Surrogate-model predictions

Task: estimate the ML-r2SCAN result for migration of interstitial Cl in Y2O3 (space group Ia-3) (bixbyite, charge -1).
Answer: migration barrier 1.58 eV

Q: What does estimated r2SCAN give for vacancy-mediated Hf_Si (V_Si partner) [+2] in 3C-SiC?
A: The migration barrier is 5.88 eV.

Q: What does surrogate r2SCAN give for N in interstitial configuration [+1] in quartz-type GeO2?
A: The long-range migration barrier is 1.45 eV.

Q: What does ML-estimated r2SCAN give for the interstitial F atom with charge +1 in SrTiO3 (tetragonal)?
A: The migration enthalpy is 1.81 eV.